{"formula": "Al3Au2IrZr3", "sg": "#2", "xc": "ML-DFT-r2SCAN", "compression modulus [GPa]": 151}
{"formula": "Pd3AuGa4", "sg": "R3", "xc": "ML-DFT-r2SCAN", "compression modulus [GPa]": 143}
{"formula": "Mg3Ni4Zr", "sg": "#123", "xc": "ML-DFT-r2SCAN", "compression modulus [GPa]": 104}
{"formula": "CoO24Si2Sr7Ti6", "sg": "#8", "xc": "ML-DFT-r2SCAN", "compression modulus [GPa]": 153}
{"formula": "CO4Ti", "sg": "#19", "xc": "ML-DFT-PBEsol", "compression modulus [GPa]": 56}
{"formula": "F4Na2Pd", "sg": "#123", "xc": "ML-r2SCAN+rVV10", "compression modulus [GPa]": 48}
{"formula": "As2Hf6Ni", "sg": "#111", "xc": "ML-DFT-r2SCAN", "compression modulus [GPa]": 143}
{"formula": "SrCa3CdO5", "sg": "R3m", "xc": "ML-DFT-r2SCAN", "compression modulus [GPa]": 116}
{"formula": "Cu4Nb5Pd", "sg": "#87", "xc": "ML-DFT-r2SCAN", "compression modulus [GPa]": 181}
{"formula": "B12Na2Y7", "sg": "#164", "xc": "ML-DFT-r2SCAN", "compression modulus [GPa]": 73}
{"formula": "Ge7Ni18Si2", "sg": "#160", "xc": "ML-DFT-r2SCAN", "compression modulus [GPa]": 194}
{"formula": "C8FePdTh3Zr3", "sg": "#25", "xc": "ML-DFT-r2SCAN", "compression modulus [GPa]": 180}
{"formula": "AgIn2KTe4", "sg": "#7", "xc": "ML-DFT-r2SCAN", "compression modulus [GPa]": 25}
{"formula": "CuY3Zn2Zr3", "sg": "#38", "xc": "ML-DFT-r2SCAN", "compression modulus [GPa]": 75}
{"formula": "Fe3Ni2Pt2", "sg": "Ibam", "xc": "ML-DFT-r2SCAN", "compression modulus [GPa]": 203}
{"formula": "C7In5PaSc", "sg": "#141", "xc": "ML-DFT-r2SCAN", "compression modulus [GPa]": 116}